Surrogate-model predictions

{"compound": "ordered Hf₀.₅Zr₀.₅O₂", "space_group": "Pc", "system": "V(O)–B(Hf), ordered alloy structure", "method": "ML-predicted hybrid DFT (HSE06)", "remark": "shallow levels aren't counted", "(−1/−3) transition level above the valence band [eV]": 5.07}
{"compound": "zinc-blende InP", "space_group": "F-43m", "system": "Ga on P's site next to Ge on In's site", "method": "estimated hybrid DFT (HSE06)", "remark": "shallow levels aren't counted", "(+2/+1) double donor level above the valence band [eV]": 0.16}
{"compound": "monoclinic zirconium oxide", "space_group": "P2₁/c", "system": "S(O)–Hf(Zr)", "method": "ML-predicted hybrid DFT (HSE06)", "remark": "shallow levels aren't counted", "(+4/+2) transition level above the valence band [eV]": 1.41}
{"compound": "MgO", "space_group": "Fm-3m", "system": "Y on Mg's site next to a vacancy of O", "method": "ML-predicted hybrid DFT (HSE06)", "remark": "shallow levels aren't counted", "(+3/+2) triple donor level above the valence band [eV]": 1.91}
{"compound": "wurtzite GaN", "space_group": "P63mc", "system": "Ge on Ga's site next to interstitial Ga", "method": "surrogate hybrid DFT (HSE06)", "remark": "shallow levels aren't counted", "(+4/+2) transition level above the valence band [eV]": 1.35}
{"compound": "2H-WSe2", "space_group": "P63/mmc", "system": "Fe on W's site next to Nb on W's site", "method": "ML-estimated hybrid DFT (HSE06)", "remark": "shallow levels aren't counted", "(0/−1) acceptor level above the valence band [eV]": 0.17}
{"compound": "carbon", "space_group": "Fd3̄m", "system": "Fᵢ–Sn(C)", "method": "ML-estimated hybrid DFT (HSE06)", "remark": "shallow levels aren't counted", "(0/−1) acceptor level above the valence band [eV]": 1}
{"compound": "4H-carborundum", "system": "vanadium replacing Si complexed with Re replacing C", "method": "estimated hybrid DFT (HSE06)", "remark": "shallow levels aren't counted", "(+1/0) donor level above the valence band [eV]": 2.1}
{"compound": "alpha-aluminium oxide", "space_group": "R3̄c", "system": "C(Al)–As(Al)", "method": "estimated hybrid DFT (HSE06)", "remark": "shallow levels aren't counted", "(+1/0) donor level above the valence band [eV]": 4.56}
{"compound": "α-calcium difluoride", "system": "Zn(Ca)–Ti(Ca)", "method": "ML-predicted hybrid DFT (HSE06)", "remark": "shallow levels aren't counted", "(+1/0) donor level above the valence band [eV]": 6.28}
{"compound": "wurtzite aluminium nitride", "space_group": "P6₃mc", "system": "O(N)–Na(Al)", "method": "ML-hybrid DFT (HSE06)", "remark": "shallow levels aren't counted", "(+1/0) donor level above the valence band [eV]": 0.65}
{"compound": "2H-tungsten(IV) sulfide", "system": "Hᵢ–B(W)", "method": "surrogate hybrid DFT (HSE06)", "remark": "shallow levels aren't counted", "(0/−1) acceptor level above the valence band [eV]": 0.05}
{"compound": "zinc-blende gallium monophosphide", "system": "W(Ga)–Ag(Ga)", "method": "surrogate hybrid DFT (HSE06)", "remark": "shallow levels aren't counted", "(+1/0) donor level above the valence band [eV]": 0.39}
{"compound": "monoclinic HfO2", "space_group": "P21/c", "system": "Al on Hf's site next to interstitial O", "method": "ML-hybrid DFT (HSE06)", "remark": "shallow levels aren't counted", "(+2/+1) double donor level above the valence band [eV]": 0.38}
{"compound": "zinc-blende Si₀.₅Ge₀.₅", "space_group": "F4̄3m", "system": "vanadium replacing Ge complexed with B replacing Ge, ordered alloy structure", "method": "ML-predicted hybrid DFT (HSE06)", "remark": "shallow levels aren't counted", "(0/−2) transition level above the valence band [eV]": 0.78}
{"compound": "rutile SnO2", "space_group": "P42/mnm", "system": "Al on Sn's site next to interstitial vanadium (V, which isn't a vacancy)", "method": "surrogate hybrid DFT (HSE06)", "remark": "shallow levels aren't counted", "(+1/0) donor level above the valence band [eV]": 2.82}
{"compound": "rutile germanium oxide", "space_group": "P4₂/mnm", "system": "Crᵢ–Si(Ge)", "method": "estimated hybrid DFT (HSE06)", "remark": "shallow levels aren't counted", "(+2/+1) double donor level above the valence band [eV]": 2.6}
{"compound": "β-Ga2O3", "space_group": "C2/m", "system": "K on Ga's site next to Ti on Ga's site", "method": "estimated hybrid DFT (HSE06)", "remark": "shallow levels aren't counted", "(+1/0) donor level above the valence band [eV]": 1.08}
{"compound": "zinc-blende aluminium arsenide", "system": "Coᵢ–Sr(Al)", "method": "estimated hybrid DFT (HSE06)", "remark": "shallow levels aren't counted", "(+1/0) donor level above the valence band [eV]": 0.22}
{"compound": "h-boron nitride", "system": "O(N)–F(N)", "method": "ML-hybrid DFT (HSE06)", "remark": "shallow levels aren't counted", "(+1/0) donor level above the valence band [eV]": 3.84}
{"compound": "indium gallium zinc oxide", "space_group": "P2/m", "system": "As(O)–As(O), ordered alloy structure", "method": "ML-hybrid DFT (HSE06)", "remark": "shallow levels aren't counted", "(+8/+5) transition level above the valence band [eV]": 0.05}
{"compound": "hexagonal La2O3", "space_group": "P-3m1", "system": "interstitial Be next to interstitial La", "method": "surrogate hybrid DFT (HSE06)", "remark": "shallow levels aren't counted", "(+2/+1) double donor level above the valence band [eV]": 4.32}
{"compound": "beta-trisilicon tetranitride", "system": "Liᵢ–Se(N)", "method": "ML-hybrid DFT (HSE06)", "remark": "shallow levels aren't counted", "(+2/0) transition level above the valence band [eV]": 3.52}
{"compound": "quartz (silicon(IV) oxide)", "space_group": "P3₂21", "system": "Fe(Si)–C(O)", "method": "estimated hybrid DFT (HSE06)", "remark": "shallow levels aren't counted", "(−1/−2) double acceptor level above the valence band [eV]": 6.18}
{"compound": "rutile TiO2", "space_group": "P42/mnm", "system": "Sr on Ti's site next to a vacancy of Ti", "method": "ML-hybrid DFT (HSE06)", "remark": "shallow levels aren't counted", "(−4/−6) transition level above the valence band [eV]": 1.35}
{"compound": "bixbyite indium sesquioxide", "space_group": "Ia3̄", "system": "Mnᵢ–Beᵢ", "method": "ML-hybrid DFT (HSE06)", "remark": "shallow levels aren't counted", "(+4/+3) transition level above the valence band [eV]": 1.25}
{"compound": "α-tin(II) oxide", "space_group": "P4/nmm", "system": "vanadium interstitial complexed with the H interstitial", "method": "ML-predicted hybrid DFT (HSE06)", "remark": "shallow levels aren't counted", "(+2/+1) double donor level above the valence band [eV]": 0.59}
{"compound": "zircon-type hafnium(IV) silicate", "system": "Cᵢ–In(Hf)", "method": "surrogate hybrid DFT (HSE06)", "remark": "shallow levels aren't counted", "(−3/−4) transition level above the valence band [eV]": 7.17}
{"compound": "diamond-cubic germanium", "space_group": "Fd3̄m", "system": "Y(Ge)–Al(Ge)", "method": "ML-hybrid DFT (HSE06)", "remark": "shallow levels aren't counted", "(−1/−2) double acceptor level above the valence band [eV]": 0.45}
{"compound": "zinc-blende ZnSe", "space_group": "F-43m", "system": "interstitial C next to interstitial Cl", "method": "surrogate hybrid DFT (HSE06)", "remark": "shallow levels aren't counted", "(0/−1) acceptor level above the valence band [eV]": 1.2}
{"compound": "diamond cubic Si", "space_group": "Fd-3m", "system": "S on Si's site next to interstitial vanadium (V, which isn't a vacancy)", "method": "ML-estimated hybrid DFT (HSE06)", "remark": "shallow levels aren't counted", "(+2/+1) double donor level above the valence band [eV]": 0.04}
{"compound": "zinc-blende gallium monoarsenide", "space_group": "F4̄3m", "system": "Zr(Ga)–Te(As)", "method": "ML-predicted hybrid DFT (HSE06)", "remark": "shallow levels aren't counted", "(+2/0) transition level above the valence band [eV]": 1.2}